Formula & Symmetry & Method & Result \\
\hline
Sr2Ca2OsO6 & R-3c & ML-r²SCAN and HSE06 & ε∞ 4.2 \\
Pr3NbO4Cl6 & P63/m & ML-HSE06 & ε∞ 3.8 \\
B4H11C4N9O5 & Pc & ML-r²SCAN & r2SCAN-calculated ε_inf 2.6 \\
Na4MgAlAs3 & P21/c & ML-HSE06 & ε∞ 6.8 \\
Cd10Te7Se2S & Cc & ML-r²SCAN and r²SCAN+rVV10 & ε∞ 7.3 \\
LiMgBe5N4 & Fmmm & ML-HSE06 & ε∞ 4.8 \\
Sr2InRuO6 & P21/c & ML-HSE06 & ε∞ 5.0 \\
Li2HgSnTe4 & I-42m & ML-r²SCAN and r²SCAN+rVV10 & ε∞ 8 \\
CdAgSn2P2S7 & P2/c & ML-HSE06 & ε∞ 7.2 \\
YZr3Ni5Sb5 & P1 & ML-r²SCAN & ε∞ 19 \\
TlSc(SO4)2 & P-3m1 & ML-HSE06 & ε∞ 2.7 \\
GaO(OH) & P-3 & ML-r²SCAN & ε∞ 3.3 \\
Cs6Na3Li3GeSe8 & P-1 & ML-HSE06 & ε∞ 3.8 \\
RbMoO(PO4)Cl & P4/nmm & ML-r²SCAN+U and HSE06 & ε∞ 2.8 \\
AlGaP2S8 & P212121 & ML-HSE06 & ε∞ 4.0 \\
Li2Zr6O13 & C2/m & ML-r²SCANh & ε∞ 3.8 \\
Ti2W8Se13S16 & P-1 & ML-r²SCAN and r²SCAN+rVV10 & ε∞ 9 \\
NaSbO3 & Cmcm & ML-r²SCAN & ε∞ 3.4 \\
Nb3Te3MoSe17 & P212121 & ML-r²SCAN and r²SCAN+rVV10 & ε∞ 10 \\
CoMgO4 & Pmc21 & ML-HSE06 & ε∞ 6.5 \\
M-type TbTaO4 & - & ML-r²SCAN & r2SCAN-calculated ε_inf 4.3 \\
MnFe2O4 & Fd-3m & ML-HSE06 & ε∞ 5.2 \\
Cd2GeO4 & P4122 & ML-HSE06 & ε∞ 4.0 \\
Ba(SCBr)2 & C2/c & ML-r²SCAN & ε∞ 3.5 \\
NiNb2O6 & P-6c2 & ML-r²SCAN+U and HSE06 & ε∞ 5.3 \\
Cu2CdGe4S10 & I-42d & ML-r²SCAN and HSE06 & ε∞ 5.9 \\
Cd3Ge5Re4O6N10 & Cm & ML-r²SCAN & r2SCAN-calculated ε_inf 7.1 \\
AlMoO2(OH)2 & P21 & ML-HSE06, on the structure from r²SCAN+U & ε∞ 3.9 \\
CoF2 & P21/c & ML-r²SCAN+U and HSE06 & ε∞ 2.4 \\
BaRe(PO4)2 & C2/m & ML-HSE06 & ε∞ 3.0 \\
Sr4In6O13 & Pm-3m & ML-r²SCAN & ε∞ 4.0 \\
LiAlV4O12 & P-1 & ML-HSE06, on the structure from r²SCAN+U & ε∞ 3.8 \\